# Predictions of a model fitted to DFT for real and hypothetical materials (not simulated directly)

Ni5In3 in Cmmm; ML-DFT-PBEsol; ρ(300 K) 12 μΩ cm
BaPdZn in P3m1; ML-DFT-r2SCAN; ρ(300 K) 22 μΩ cm